ML-HSE06 predicts that orthorhombic Cs10Na5Y2Sc3P10 (No. 72) has an estimated band-gap energy of 1.89 eV.
ML-r2SCAN predicts that a neutral N-site vacancy in tetragonal MnSrU3N8 (No. 107) (in the nitrogen-rich limit) has an energy of formation of -0.17 eV.
ML-r2SCAN+rVV10 with HSE06 band edges gives Fm-3m NaCl(100) on P-3m1 Sm2O2Se(01-11) (remark: 4f levels left out) a valence band offset ΔE_v (positive if lower in the substrate) of -2.93 eV.
ML-r2SCAN gives monoclinic SrSbCuOSe2 (No. 11) (temperature: 300 K) a phonon thermal conductivity of the isotopically pure crystal of 1.01 W/m-K.
ML-r2SCAN+rVV10 predicts that monoclinic Ba2ScNpS6 (No. 14) has a compression modulus of 63 GPa.
ML-r2SCAN gives cubic AgAl5Se8 (No. 216) an E_f of -0.88 eV per atom.
ML-r2SCAN predicts that monoclinic Mg2MoO5 (No. 12) has an estimated band-gap energy of 3.24 eV.
ML-r2SCAN+U gives tetragonal BaLa2CuO5 (No. 108) (temperature: 300 K) a phonon thermal conductivity of the isotopically pure crystal of 2.71 W/m-K.
ML-r2SCAN+U gives a (01-12)-oriented surface of rhombohedral HgMnF6 (No. 166) (from the bulk band edges) an ionization potential of 9.59 eV.
ML-r2SCAN+rVV10 predicts that Rh(001)/NbC(001) (remark: this method failed a lab check) has an interface separation energy of 3.90 J m-2.
ML-r2SCAN gives rhombohedral Sm2Th2UO10 (No. 166) (remark: without LO-TO splitting) a top zone-centre optical mode of 639 cm⁻¹.
ML-r2SCAN predicts that a Ni2In3 contact to AlSb(001) has a specific interfacial energy of 0.76 J m-2.
ML-r2SCAN predicts that tetragonal CaAlGe2O7 (No. 129) has a bare plasma frequency ω_pl of 0.98 eV.
ML-r2SCAN gives the crystalline IrRu/a-ZrO2 interface (remark: a learned potential made the glass) an unrelaxed W_ad of 1.63 J m-2.
ML-r2SCAN gives the TiPt/a-HfSiO4 interface (remark: a learned potential made the glass; this method failed a lab check) an effective work function (EWF) of 4.14 eV.
ML-r2SCAN gives monoclinic ScMg2Hf (No. 11) an estimated band-gap energy of 0.00 eV.
ML-r2SCAN gives orthorhombic EuAs2O4 (No. 40) an E_f of -1.89 eV per atom.
ML-r2SCAN predicts that amorphous Zr94Ge6 oxide (remark: a learned potential made the glass) has a total dielectric constant (electronic + ionic) of 23.0.
ML-r2SCAN+rVV10 with HSE06 band edges gives Ni(111)/4H-type SiC(11−20) a Schottky barrier to the conduction band of 1.60 eV.
ML-HSE06 with spin–orbit coupling gives the junction between Ge and In0.0625Ga0.9375P0.6875Sb0.3125, (001) orientation, at the in-plane lattice constant of GaAs (remark: this method failed a lab check) a valence band offset ΔE_v (positive if lower in the second layer) of 0.37 eV.
ML-r2SCAN+rVV10 predicts that P11F3 (Cm) has an estimated band-gap energy of 1.49 eV.
ML-HSE06 gives a (10-10)-oriented surface of trigonal TiO2 (titanium dioxide) (No. 152) (from the bulk band edges) an ionization potential of 9.66 eV.
ML-r2SCAN predicts that orthorhombic Ca2ZrCd3Te3N3 (No. 47) has a ħω_p (r²SCAN) of 2.21 eV.
ML-r2SCAN predicts that amorphous Y–Si–Sc–O–N (15 at.% Y, 15 at.% Si, 9.5 at.% Sc, 47.8 at.% O and 12.7 at.% N) (remark: a learned potential made the glass) has a formation energy of -3.02 eV per atom.